According to ML-r²SCAN+U, Ba3Fe2AsO9 (P-3m1, #164) has a shear modulus of elasticity of 82 GPa.
At the ML-r²SCAN+rVV10 level, MgTi4N5 (C2/m, #12) shows a bulk modulus B_0 of 272 GPa.
At the ML-r²SCAN level, Sn in Mo at 500 K shows a grain boundary segregation free energy of -0.94 eV.
According to ML-r²SCAN, La2Sn3Al5 (P4mm, #99) has a bulk modulus B_0 of 64 GPa.
According to ML-optB86b-vdW, Ba6RhAgAu (P-31c, #163) has a predicted bandgap of 0.00 eV.
According to ML-HSE06, a Ni-for-Mg substitution (NiMg) in pyrope (Mg3Al2Si3O12) (remark: further charges may be stable) has a (0/−1) acceptor level above the valence band of 5.44 eV.
At the ML-HSE06 level, the AgBO2 (010) surface (Cc, #9) (from the bulk band edges) shows an ionization potential (IP) of 5.81 eV.
At the ML-r²SCAN level, Fe–Co–Se glass (70 at.% Fe, 19 at.% Co and 11 at.% Se) (remark: a learned potential made the glass) shows a gravimetric density of 7.62 g/cm³.